ML-r2SCAN+rVV10 with HSE06 band edges gives W on Bi's site in Bi2S3 (P321) (in the growth that favours it most) (remark: further charges may be stable) a formation energy (charge +1, Fermi level at VBM) of 1.10 eV. ML-r2SCAN+rVV10 gives amorphous Si97Zr3 oxide (remark: a learned potential made the glass) a ⟨CN_cation⟩ of 4.02. ML-r2SCAN gives CuGa4Rh3Y2 (P-4m2) an ε″ (interband, 0.5 eV) of 97. ML-r2SCAN+rVV10 predicts that InSb2Se11Tl2V4 (R-3m) has an absolute DOS spin polarization at EF of 29.1 %. ML-r2SCAN+U gives MoO8TlVW (Cc) a Curie–Weiss θ of 8 K. ML-r2SCAN shifted to the HSE06 gap gives La4PdO7 (C2/m) an index of refraction n for 589 nm light of 2.27. ML-r2SCAN predicts that MnPtGe2 (P21/m) has a cohesive energy per atom of 4.42 eV atom⁻¹. ML-r2SCAN gives AlCo8Ti3 (P3m1) an electrical resistivity times electron mean free path (ρ·λ) for transport along the best axis of 14.0 ×10⁻¹⁶ Ω m².